1. Cs2CaH2F2 in I4/mmm: ML-DFT (r2SCAN) effective mass (holes) 1.87 m_0
2. Sr2ScAlO5 in Cmc21: ML-DFT (r2SCAN) effective mass (holes) 3.6 m_0
3. Ba2AsF7 in P2_1/c: ML-r2SCAN+rVV10 effective mass (holes) 11.3 m_0
4. Ca12Co10Se27 in P1: ML-r2SCAN+U effective mass (holes) 4.6 m_0
5. PbInSeI in Pmn2_1: ML-r2SCAN+rVV10 effective mass (holes) 0.33 m_0
6. Sb6H16C36SO4 in F-43m: ML-r2SCAN+rVV10 effective mass (holes) 1.45 m_0
7. LiSnAuSe2S5 in P2/m: ML-DFT (r2SCAN) effective mass (holes) 1.07 m_0
8. TlNbO2F2 in Cm: ML-r2SCAN+rVV10 effective mass (holes) 1.73 m_0